Machine-learning estimates, not calculations

Crystal; Symmetry; Case; Method; Remark; Result
alpha-quartz GeO2; -; copper–boron defect pair (Cu_Ge–B_Ge); surrogate HSE06; -; E_bind for B_Ge^{1-} + Cu_Ge^{2-} -> (B_Ge-Cu_Ge)^{3-} (> 0 is attractive) -0.62 eV
monoclinic HfO2; P21/c; phosphorus–barium defect pair (P_Hf–Ba_Hf); estimated HSE06; -; E_bind for Ba_Hf^{2-} + P_Hf^{1-} -> (Ba_Hf-P_Hf)^{3-} (> 0 is attractive) 0.54 eV
rocksalt MgO; -; strontium–arsenic defect pair (Sr_Mg–As_Mg); estimated HSE06; shallow levels aren't counted; trap level Et − Ev (3+/2+) 2.11 eV
β-Ga2O3; C2/m; beryllium–calcium defect pair (Be_i–Ca_Ga); ML-predicted HSE06; -; E_bind for Ca_Ga^{1-} + Be_i^{2+} -> (Ca_Ga-Be_i)^{1+} (> 0 is attractive) 1.13 eV
4H-SiC; -; sodium–fluorine defect pair (Na_i–F_i); surrogate HSE06; -; E_bind for EF = Ev + Eg/2 (> 0 is attractive) 0.86 eV
wurtzite GaN; -; silicon–lanthanum defect pair (Si_Ga–La_Ga); surrogate HSE06; -; E_bind for La_Ga^{0} + Si_Ga^{1+} -> (La_Ga-Si_Ga)^{1+} (> 0 is attractive) 0.21 eV
Si-I; -; iron–beryllium defect pair (Fe_i–Be_i); ML-predicted HSE06; -; E_bind for n-type limit, EF = Ec (> 0 is attractive) 0.63 eV
alpha-Al2O3; R-3c; sodium–tantalum defect pair (Na_i–Ta_Al); ML-predicted HSE06; shallow levels aren't counted; trap level Et − Ev (1+/0) 6.64 eV
monoclinic ZrO2; P21/c; Si on Zr's site next to interstitial Cu; estimated HSE06; -; E_bind for Si_Zr^{0} + Cu_i^{1-} -> (Si_Zr-Cu_i)^{1-} (> 0 is attractive) 1.6 eV
bixbyite In2O3; Ia-3; interstitial molybdenum (Mo_i) diffusion, +3 charge state; ML-predicted HSE06; -; migration barrier 1.66 eV
quartz (SiO2); P3221; carbon–sulfur defect pair (C_i–S_O); ML-HSE06; -; E_bind for p-type limit, EF = Ev (> 0 is attractive) -0.34 eV
C; Fd-3m; manganese–nitrogen defect pair (Mn_i–N_C); estimated HSE06; -; E_bind for n-type limit, EF = Ec (> 0 is attractive) 2.78 eV
rutile SnO2; P42/mnm; Li on Sn's site next to Sc on Sn's site; ML-predicted HSE06; shallow levels aren't counted; trap level Et − Ev (3−/4−) 2.7 eV
fluorite-type NiSi2; Fm-3m; migration of the Fe_Ni–V_Ni pair; ML-r2SCAN; -; migration barrier 3.91 eV
cubic Sc2O3; -; titanium–antimony defect pair (Ti_Sc–Sb_Sc); surrogate HSE06; -; E_bind for Sb_Sc^{2-} + Ti_Sc^{0} -> (Sb_Sc-Ti_Sc)^{2-} (> 0 is attractive) 0.42 eV
wurtzite AlN; P63mc; oxygen–strontium defect pair (O_i–Sr_Al); surrogate HSE06; -; E_bind for neutral pair from neutral constituents (> 0 is attractive) 1.06 eV